Rough figures, taken from calculations and perturbed at random.

Density functional theory with approximate HSE06 hybrid DFT puts the metastable donor level (+/0) above Ev for V_O in zircon-type ZrSiO4 at about 3.37 eV.
The approximate HSE06 hybrid DFT functional places the energy barrier for migration within the (0 0 1) plane for migration of the lanthanum interstitial in bulk 2H-molybdenum disulfide (charge state +3) (remark: r2SCAN's barrier changed by -0.38 eV from the smaller supercell to the larger, so it may not be converged in the cell's size) at 2.2 eV.
Note that the approximate HSE06 hybrid DFT pair binding energy (neutral pair from neutral constituents, positive means attraction) for the (Ga_i + Be_Ga) complex in β-gallium oxide (C2/m, No. 12) (remark: Be_Ga–Ga_i(+2) has rearranged away from the named sites) is about 4.65 eV.
Property: E(impurity at interface) − E(impurity in bulk Si); system: Al in place of Ge or Si at the interface of Ge on Si(001) (1.69×10¹⁴ per cm²); approximate r2SCAN meta-GGA value: -0.64 eV.
When P_Ge or P_Si at the Ge/Si0.25Ge0.75(001) heterointerface (sheet concentration of 1.59×10¹⁴ atoms/cm²) (remark: the alloy is an ordered stand-in) is treated with approximate HSE06 hybrid DFT, the segregation energy from bulk Si0.25Ge0.75 is about -0.1 eV.
In approximate r²SCAN+rVV10 with HSE06 band edges, the n-type SBH associated with Cu3Au(111) in contact with MgWO4(010) is 0.7 eV.
For a system consisting of the (H_i + Y_Hf) complex in o-hafnium oxide (Pca21, No. 29), the approximate r2SCAN meta-GGA pair binding energy (Y_Hf^× + H_i^• -> (Y_Hf-H_i)^•, positive means attraction) is -0.03 eV.
In this work, the unrelaxed work of adhesion for NbRu in contact with HfO2 (remark: a learned potential made the glass) at the approximate r2SCAN meta-GGA level is 2.5 J m⁻².
Checked the approximate HSE06 hybrid DFT E(impurity at interface) − E(impurity in bulk Si) for the Si0.75Ge0.25/Si(110) interface containing Cu interstitials (sheet concentration of 1.19×10¹⁴ atoms/cm²) (remark: the alloy is an ordered stand-in) and got 0.02 eV.
According to approximate r²SCAN+rVV10 with HSE06 band edges, the VBO (HfS2 − Nb2O5) for the trigonal HfS2(0001)/monoclinic Nb2O5(001) heterointerface equals 2.2 eV.
For C migration by the interstitial mechanism in YF3 (Pnma, orthorhombic, charge -2, unpaired electrons: 2), the upper-bound estimate of the (1 0 0) in-plane migration energy barrier at the approximate r2SCAN meta-GGA level of theory is about 1.36 eV.
With approximate r2SCAN meta-GGA, the E_seg,min for Co in Ti at 500 K is -1.2 eV.
In the approximate dielectric-dependent hybrid + SOC description of the junction between SrZr0.25Sn0.75O3 and BaTiO3 on a (001) BaTiO3 substrate (remark: this method failed a lab check: barrier for electrons), the CBO (BaTiO3 − SrZr0.25Sn0.75O3) is -1.29 eV.
Based on approximate r²SCAN (Ansatz, on VASP's structure), the energy of segregation from the bulk for S in a void on the film side of the a-Ti0.50(Si,Ge)0.50/Si0.5Ge0.5 interface (sample 3, site 1, coordinated by 1 Ti, 3 Ge and 2 Si) is estimated at about -2.43 eV.
System: the (V_Ga + Mg_Ga) complex in gallium nitride (remark: Mg_Ga–v_Ga can rearrange into a lower defect); functional: approximate HSE06 hybrid DFT; pair binding energy (Mg_Ga′ + V_Ga′ -> (Mg_Ga-V_Ga)′′, positive means attraction): -0.1 eV.
Approximate r²SCAN (VASP, relaxed) predicts the electron barrier height shift for Se for Si in plane 4 (site 2, with 2 Ge and 2 Si as neighbours) at a contact of amorphous Ti0.50(Si,Ge)0.50 on Si0.5Ge0.5, sample 13 to be -0.65 eV.
What does approximate r2SCAN meta-GGA give for the double acceptor level (−/2−) above Ev of the (Sc_Al + Li_Al) complex in aluminum nitride? about 1.48 eV.
